# Surrogate-model predictions for possibly hypothetical materials

Crystal  Space group  Theory  Electron effective mass m* [m₀]
CuZn2AlS4  I-42m  ML-r2SCAN  0.238
BeAlAsTe  P63mc, no. 186  ML-r2SCAN  0.40
PbPdO(AsO4)  C2/c, no. 15  ML-r2SCAN  1.59
BaRaTi20O40  C2/c, no. 15  ML-r2SCAN+U  13.2
Na3Mo(PO4)2  P-3m1  ML-r2SCAN+U+rVV10  3.0
Y2Ga4O9  Pbam, no. 55  ML-HSE06 with spin-orbit coupling where it matters, over all directions  0.38
CdIn2SiN4  I-42m, no. 121  ML-r2SCAN  0.165
PbB13N2  Fdd2  ML-r2SCAN  0.57
FrCs2Rb2PuHBr10  P-1, no. 2  ML-r2SCAN+rVV10  22.7
CuPdV2O7  C2, no. 5  ML-r2SCAN  3.5
Ga2GeO5  I41/amd, no. 141  ML-r2SCAN  0.29
YTl3Ag7Bi14I55  P21  ML-r2SCAN+rVV10  1.28
Cs2TlInSb2  P4/nbm, no. 125  ML-r2SCAN+rVV10  0.38
La3CF5  C2/c  ML-r2SCAN  3.2
Mo3(PO4)4  P21/c, no. 14  ML-r2SCAN+U  15.5
Rb3NaLi2H6  P-3m1  ML-r2SCAN  0.59